Surrogate-model predictions for materials that may not exist

Calculations on the (210) surface of Ag8SiS6 (Pna21) with ML-DFT (r2SCAN) yield a specific surface energy of 0.32 J/m^2. Calculations on ordered Hf1.5Zr0.5TiAl(010) surface (C2) with ML-DFT (r2SCAN) yield a specific surface energy of 1.97 J/m^2. Calculations on Mn3Pd13(100) surface (Amm2) with ML-DFT (r2SCAN) yield a specific surface energy of 1.69 J/m^2. Calculations on Sr5AgAu2(100) surface (I4/mcm) with ML-DFT (r2SCAN) yield a specific surface energy of 0.51 J/m^2. With ML-DFT (r2SCAN), we obtain for the (21-30) surface of Hf2In (P63/mmc) a specific surface energy of 1.66 J/m^2. Calculations on Mg2Ni5GeB2(211) surface (P4/mbm) with ML-DFT (r2SCAN) yield a specific surface energy of 1.60 J/m^2. With ML-r²SCAN+rVV10, we obtain for NiPtBi6(20-1) surface (C2/m) a specific surface energy of 0.53 J/m^2. With ML-DFT (r2SCAN), we obtain for PbBiO3(10-14) surface (R3) a specific surface energy of 0.39 J/m^2. Calculations on HgIn2GeAs4(211) surface (I-42m) with ML-DFT (r2SCAN) yield a specific surface energy of 0.58 J/m^2. With ML-DFT (r2SCAN), we obtain for NiPd3Si4(120) surface (Pmc21) a specific surface energy of 1.35 J/m^2. With ML-DFT (r2SCAN), we obtain for Cr4TaOs(001) surface (C2/m) a specific surface energy of 2.83 J/m^2. Calculations on Zr3Pd4Zn2(010) surface (C2/m) with ML-DFT (r2SCAN) yield a specific surface energy of 1.68 J/m^2. Calculations on the (103) surface of Sc3Rh2Cu2 (I4/mmm) with ML-DFT (r2SCAN) yield a specific surface energy of 1.67 J/m^2. With ML-DFT-PBEsol, we obtain for Ce2Si2As2P3H(102) surface (P21) a specific surface energy of 0.80 J/m^2. Calculations on the (100) surface of ScMn2VSi2O11 (C2/c) with ML-r²SCAN+U yield a specific surface energy of 0.83 J/m^2. With ML-DFT (r2SCAN), we obtain for the (110) surface of Sc2Te5O13 (P-1) a specific surface energy of 0.47 J/m^2. With ML-DFT-PBEsol, we obtain for the (111) surface of TiCuB2 (Fm-3m) a specific surface energy of 2.46 J/m^2. With ML-DFT (r2SCAN), we obtain for ω-hafnium metal(10-11) surface a specific surface energy of 2.06 J/m^2. With ML-DFT (r2SCAN), we obtain for Tl3GaS6(02-1) surface (P-1) a specific surface energy of 0.15 J/m^2. Calculations on Mo4Ag3(111) surface (I4/mmm) with ML-DFT (r2SCAN) yield a specific surface energy of 1.94 J/m^2. Calculations on Sr9P2Se4S3(201) surface (Cm) with ML-DFT-PBEsol yield a specific surface energy of 0.55 J/m^2. Calculations on barium lanthanum indate(120) surface (Pca21) with ML-DFT (r2SCAN) yield a specific surface energy of 0.93 J/m^2. Calculations on Sb5Al3(411) surface (I4/mcm) with ML-DFT (r2SCAN) yield a specific surface energy of 0.41 J/m^2. Calculations on Sb3O4N2(100) surface (P42/n) with ML-DFT (r2SCAN) yield a specific surface energy of 0.18 J/m^2.